Surrogate-model predictions

Q: What does ML-predicted r2SCAN+rVV10 give for the TiIr₃(110)/cubic PbTiO₃(100) interface (remark: this method failed a lab check: work of separation)?
A: The ideal work of separation is 2.5 J m-2.

Q: What does ML-predicted r2SCAN+rVV10 give for Pm-3m NdCd(110) on R-3c AlF3(10-14) (remark: this method failed a lab check: work of separation)?
A: The ideal work of separation is 1 J m-2.

Task: estimate the ML-predicted r2SCAN+rVV10 result for Sr(111) deposited on Mo-terminated Mo₃Si(110) (A15 structure) (remark: this method has passed no lab check, and failed one on pairs that react).
Answer: ideal work of separation 2.3 J m-2

Q: What does ML-predicted r2SCAN+rVV10 give for the WSi₂(001)/BaSiF₆(101̄0) interface (remark: this method failed a lab check: work of separation)?
A: The ideal work of separation is 0.4 J m-2.

Q: What does ML-predicted r2SCAN+rVV10 give for Fddd Sc2Se3(001) on Immm Na2PtO2(011)?
A: The ideal work of separation is 0.8 J m-2.

Q: What does ML-predicted r2SCAN+rVV10 give for the TiAl(001)/AuSn₄(010) interface?
A: The ideal work of separation is 3.5 J m-2.

Q: What does ML-predicted r2SCAN+rVV10 give for the Pt₃Ge₂(001)/YH₂(111) interface?
A: The ideal work of separation is 1.8 J m-2.

Q: What does ML-predicted r2SCAN+rVV10 give for the PbBi₂S₄(001)/Cu₂S(101) interface?
A: The ideal work of separation is 0.8 J m-2.

Task: estimate the ML-predicted r2SCAN+rVV10 result for the PtSi(100)/SrMg(110) interface.
Answer: ideal work of separation 2.6 J m-2

Q: What does ML-predicted r2SCAN+rVV10 give for the Be(101̄0)/ScAuSn(100) interface (remark: this method failed a lab check: work of separation)?
A: The ideal work of separation is 2.2 J m-2.

Q: What does ML-predicted r2SCAN+rVV10 give for Pm-3m YPd3(111) on Fm-3m Co2FeAl(110)?
A: The ideal work of separation is 3.4 J m-2.

Q: What does ML-predicted r2SCAN+rVV10 give for the Nb₂Se(001)/Co₂FeAl(111) interface?
A: The ideal work of separation is 2.3 J m-2.

Q: What does ML-predicted r2SCAN+rVV10 give for P-6m2 WN(0001) on Pm-3m HoHg(110)?
A: The ideal work of separation is 4.1 J m-2.

Task: estimate the ML-predicted r2SCAN+rVV10 result for the NiSi(001)/Sr₂NI(101̄1) interface (remark: this method failed a lab check: work of separation).
Answer: ideal work of separation 1.6 J m-2

Task: estimate the ML-predicted r2SCAN+rVV10 result for the TiIr₃(110)/BaAu₂O₄(112) interface (remark: this method failed a lab check: work of separation).
Answer: ideal work of separation 4.4 J m-2

Task: estimate the ML-predicted r2SCAN+rVV10 result for the MnPd(001)/BaSnO₃(110) interface (remark: this method failed a lab check: work of separation).
Answer: ideal work of separation 2.4 J m-2